Properties predicted by machine learning for materials that may not exist (not calculations).

crystal & symmetry & method & C$_{12}$ [GPa] \\
\hline
orthorhombic MgNbO$_2$N & Pmc2$_1$, #26 & ML-r2SCAN meta-GGA & 120 \\